Estimates, from a fitted model

For each compound: ML-estimated Debye temperature [kelvin]; ML-estimated bulk modulus K [GPa]; ML-estimated thermal conductivity [W m⁻¹ K⁻¹]
Eu1 Ga2 Rh2, 235, 98, 20
P3 Ru5, 381, 236, 10
Ba0.92Ni4Sb7.7Sn4.3, 263, 81, 15
Bi1 Nb1 Rh1, 213, 139, 5.9
Au1 Ge2 La1, 253, 93, 14
Al2 Cr1 Sb2, 262, 63, 3.5
Au1 Cd2, 166, 74, 100
tetragonal Cd1 V1 (P4/mmm), 322, 100, 33
tetragonal CeTiGe0.9Ga0.1 (P4/nmm), 271, 71, 2.2
Ge6 Rh6 Y1, 389, 172, 11
Ga4 Te1, 218, 40.9, 13
Cr1 Tb3 Te6, 199, 55, 0.8
LaGa2Rh3 (P6/mmm), 388, 149, 23
C1 Mn2 S1, 451, 110, 9
cubic Sb0.98Pd0.01Co0.0005Fe0.0095 (Im-3m), 199, 47.7, 15
hexagonal B1 Ni4 Sc1 (P6/mmm), 499, 185, 33
Bi1 K1 Te1, 139, 22.2, 4.9
Fe3Sb, 296, 105, 12
K1 P2 Y1, 311, 45.2, 2.6
Zn0.99Cu0.01F2, 416, 104, 7.2
Ba5Fe3P2S5, 264, 48.4, 1.3
ordered Cd0.75Hg0.25, 160, 45.2, 58
In1 Pd2, 236, 145, 39
RuIn2.83B0.17, 267, 88, 3.3
La1 Ru1 Si2, 370, 118, 14
hexagonal Ru0.6Rh0.4 (P63/mmc), 505, 286, 90
NaAlSi0.96Ge0.04, 378, 42.1, 3.8
Al2 Lu1 Ni5, 385, 149, 27
La1 Os2 Ru2 Sb12, 270, 104, 1.9
Ca1 Pd2 Sb2, 204, 80, 30
SmNi0.702Co0.078Bi2.08 (P4/nmm), 183, 76, 10
PrRuAu2, 176, 121, 13